interface between Fe(110) and Mo$_{5}$Si$_{3}$(101) by ML-r2SCAN+rVV10 (remark: this method failed a lab check) → work of separation W$_{sep}$ 4.46 J m⁻²
CuAu(101) on N-ended Ti3AlN(001) (antiperovskite structure) by ML-r2SCAN+rVV10 (remark: this method failed a lab check) → work of separation W$_{sep}$ 2.64 J m⁻²